Estimates for ideal, clean interfaces

Compound	Functional	Remark	Work of separation per unit area [J/m2]
P-62m Pd2Si(11-21) on Im-3m Fe(110)	estimated r2SCAN+rVV10	-	3.8
P63/mcm Hf5Si3(10-10) on P42/mnm MnF2(100)	estimated r2SCAN+rVV10	this method failed a lab check: work of separation	2.5
Fm-3m Ac(111) on Pm-3m ScRh3(111)	estimated r2SCAN+rVV10	-	3.2
I4/mmm TaNi2(001) on P63/mcm Zr5Si3(10-10)	estimated r2SCAN+rVV10	-	4.4